Calculated results with some random noise added

| Formula | Space group | Case | Method | Remark | Result |
|---|---|---|---|---|---|
| HZO | Pc | substitutional Y impurity at the Hf site next to a substitutional Ga impurity at the Hf site, ordered alloy | approximate HSE06 | the host may rearrange around Ga_Hf–Y_Hf(0) | E_bind (positive = bound) for (Ga_Hf-Y_Hf)× formed from Ga_Hf× + Y_Hf× 0.44 eV |
| hafnium oxide | Pca2₁ | substitutional Y impurity at the Hf site next to a substitutional La impurity at the Hf site | approximate HSE06 | - | E_bind (positive = bound) for (La_Hf-Y_Hf)× formed from La_Hf× + Y_Hf× 0.39 eV |
| monoclinic zirconia | - | O-site vacancy next to a substitutional F impurity at the O site | approximate HSE06 | - | E_bind (positive = bound) for (F_O-V_O)• formed from F_O• + V_O× 0.11 eV |